Estimates only: a machine-learned model predicted what each named method would give, and no value below is a calculation or measurement. Some random noise has been added.

Modelling the Ni (001)/TiO2-terminated cubic perovskite-structured SrTiO3 (001) junction incorporating 2.6e14 atoms/cm² of H (remark: not checked against measurements) with ML-predicted DFT-r2SCAN, one finds that the relaxed adhesion energy (work per area to split the interface, minimized over which surface keeps the impurity) is 1.3 J/m².
With the ML-predicted r2SCAN+rVV10 functional, the work of separation (relaxed, with the impurity staying on whichever surface gives the lower energy) for aluminium diboride-structured ScB2 (10-11) coated with Ca (001), with 11.1 atoms of H per square nanometre at the boundary (remark: this method has passed no lab check, and failed one on pairs that react) works out to about 1.51 J/m².
For a system consisting of Y (0001) on anti-CdI2-structured Ta2C (01-11) with a sheet density of 7.2e14 N atoms per cm² between them (remark: this method has passed no lab check, and failed one on pairs that react), the ML-predicted r2SCAN+rVV10 relaxed work of separation (impurity left on the energetically preferred surface) is 2.6 J/m².
Going by ML-predicted DFT-r2SCAN, the relaxed work of separation for W (110) bonded to anti-CdI2-structured Nb2C (0001) with 1/2 ML of F in between (remark: not checked against measurements) should be about 1.1 J/m².
For Ir (111) on scheelite-structured CaWO4 (001) with F at 6.1 atoms per nm² between them (remark: not checked against measurements), the relaxed work of separation (impurity left on the energetically preferred surface) at the ML-predicted DFT-r2SCAN level of theory is 1.0 J/m².
At the ML-predicted r2SCAN+rVV10 level, the interfacial work of separation (both surfaces relaxed, impurity retained by the one that binds it more strongly) for the interface between Ir (001) and anti-CdI2-structured Nb2C (01-11) containing 0.58 ML of F (remark: this method has passed no lab check, and failed one on pairs that react) is about 0.70 J/m².
ML-predicted r2SCAN+rVV10 work of separation (relaxed, with the impurity staying on whichever surface gives the lower energy) for Fe (110) on bixbyite-structured Sc2O3 (110) with F at a dose of 1.2e15 cm^-2 where the two meet (remark: this method failed a lab check: a work of adhesion's change between two substrates): 0.9 J/m².
ML-predicted r2SCAN+rVV10 puts the relaxed interfacial work of separation for the AgMg (110)/orthorhombic perovskite-structured LaScO3 (100) boundary decorated with 8.7e14 H atoms per square centimetre (remark: this method failed a lab check: a work of adhesion's change between two substrates) at about 1.1 J/m².
Here the work of separation for an interface holding C at a coverage of 0.88 ML between Ni (001) and N-terminated TaN (11-21) (ε-TaN type) (remark: this method has passed no lab check, and failed one on pairs that react) is given by ML-predicted r2SCAN+rVV10 as 1.7 J/m².
Q: What is the ML-predicted DFT-r2SCAN impurity-modified work of separation for the Pd (001)/TaN-terminated TaN (10-11) (tungsten carbide type) stack with 2.2e14 atoms/cm² of S between the layers (remark: not checked against measurements)? A: about 2.2 J/m².
The entry for the Ag (001)/scheelite-structured HfGeO4 (001) interface after the addition of 0.38 ML of Mg (remark: not checked against measurements) records the ML-predicted DFT-r2SCAN relaxed work of adhesion as 1.2 J/m².
